Q: What does ML-DFT (r2SCAN) give for crystalline Mo3AlC4 on amorphous Al2O3 with 7 O/nm² between them (remark: a learned potential made the glass; this method failed a lab check)?
A: The effective work function is 4.61 eV.

Q: What does ML-DFT (r2SCAN) give for a film of largely disordered AgPb on HfO2 (remark: a learned potential made the glass; this method failed a lab check)?
A: The effective work function is 4.08 eV.